Task: estimate the ML-r²SCAN result for BeCe6O12 in Ima2, orthorhombic.
Answer: Drude plasma frequency 0.27 eV

Task: estimate the ML-r2SCAN+rVV10 result for iridium sesquisulfide (Ir2S3) in C2/m, monoclinic.
Answer: electron effective mass 0.78 m0

Task: estimate the ML-r2SCAN+rVV10 result for 1L PbI2/RuO2(110).
Answer: Wad (unrelaxed) 0.29 J m⁻²

Q: What does ML-r²SCAN give for V3Sn on a Cd2SeTe(110) substrate?
A: The interfacial energy is 0.91 J m⁻².